# Learned estimates of DFT results for materials that may not exist (not first-principles results)

According to ML-r2SCAN, C6H12N4OS [P-1] (remark: without LO-TO splitting) has a highest optical phonon frequency at Γ of 3301 cm⁻¹.

At the ML-PBEsol level, Ba2YAs2 [Ibam] shows an enthalpy of formation of -1.13 eV atom⁻¹.

At the ML-r2SCAN level, Tl2O3 [R-3c] shows a modulus of rigidity of 37.2 GPa.

According to ML-HSE06, a native sulfur interstitial (S_i) in ordered CdSe0.25S0.75 [Pmn21] (remark: further charges may be stable) has a trap level Et − Ev (+/0) of 0.48 eV.

According to ML-r2SCAN, Ag3 Ba1 Te3 [Immm] has an intrinsic resistivity at 300 K of 97 μΩ·cm.

According to ML-r2SCAN, Ni3Bi on amorphous HfSiO4 with 7 O/nm² between them (remark: a learned potential made the glass; this method failed a lab check) has an effective work function (EWF) of 5.15 eV.

At the ML-r²SCAN+U level, Li7Ti5O12 [P1] shows an estimated Eg of 0.83 eV.

According to ML-r²SCAN+rVV10, monolayer PtS2 supported on Ag(100) has a work of adhesion W_adh for rigid separation of 0.91 J m⁻².

At the ML-r²SCAN+rVV10 with HSE06 band edges level, Cu3Au(111)/Sn-terminated orthorhombic perovskite-type SrSnO3(010) shows a Schottky barrier to the conduction band of 1.11 eV.

At the ML-DD-RSH-CAM with spin-orbit coupling level, MgZn6O7 [P63] shows an estimated Eg of 4.46 eV.

At the ML-r2SCAN level, As2 Cu1 Y1 Zn1 [R3] shows an estimated Eg of 0.39 eV.

At the ML-r2SCAN level, Au1 Bi2 Pt24 Y2 [R-3m] shows a modulus of rigidity of 48.9 GPa.

At the ML-HSE06 level, Cs1 S10 Sn7 [R-3m] shows an estimated Eg of 0.00 eV.

According to an ML model of the study of a defect (r²SCAN, against HSE06's band edges, with one trapped carrier's self-interaction removed), sulfur at the selenium position (SSe) in Be1 Se2 Zn1 [I-42d] (remark: further charges may be stable) has a ΔEf of the defect at midgap under optimal growth conditions for its formation of 0.19 eV.

At the ML-r²SCAN with HSE06 band edges level, cobalt at the calcium position (CoCa) in CaGeO3 garnet (remark: further charges may be stable) shows a trap level Et − Ev (0/-) of 4.32 eV.

According to ML-PBEsol+U, Na3AuF12 [P6/mmm] (remark: without LO-TO splitting) has a highest optical phonon frequency at Γ of 670 cm⁻¹.